Estimated by a model fitted to DFT

SiC, vacancy-assisted Co on Si sites (with V_Si) carrying total charge +1, 4H by ML-HSE06 -> kinetic barrier to long-range diffusion 5.62 eV
HfO2, In(Hf) diffusing via V(Hf), q = -5, monoclinic by ML-estimated HSE06 -> kinetic barrier to long-range diffusion 2.49 eV
Cu2O (Pn-3m), Mn atom at an interstitial site [0], cuprite by ML-predicted r2SCAN -> long-range migration barrier 0.47 eV
rhombohedral YOF, mobile interstitial Sb in the +5 charge state by estimated r2SCAN -> migration barrier 3.04 eV
Al2O3 (R-3c), interstitial C atoms in the 0 charge state, corundum by surrogate r2SCAN -> migration barrier 2.36 eV
ZnTe (F-43m), vanadium migration by the interstitial mechanism, zinc-blende, charge 0 by surrogate HSE06 hybrid DFT -> migration barrier 0.72 eV
Y2O3 (Ia-3), Si migration by the vacancy mechanism, bixbyite, on O's site, paired with a vacancy of O, charge +2 by ML-estimated r2SCAN -> diffusion barrier 2.17 eV
ZnS (F-43m), interstitial Co diffusion, zinc-blende, charge +2 by estimated r2SCAN -> migration energy 0.48 eV
In2O3, He atom at an interstitial site carrying total charge +2, bixbyite by surrogate r2SCAN -> migration barrier 1.16 eV
TiN, Ta on the N site paired with a N vacancy, rock-salt by ML-predicted r2SCAN -> activation energy for migration 3.82 eV
C, Zn in interstitial configuration in charge state +2, diamond-cubic by estimated HSE06 -> rate-limiting migration barrier 1.55 eV
fluorite-type CoSi2, substitutional Al on the Si sublattice diffusing with a Si vacancy by ML-r2SCAN -> long-range migration barrier 1.96 eV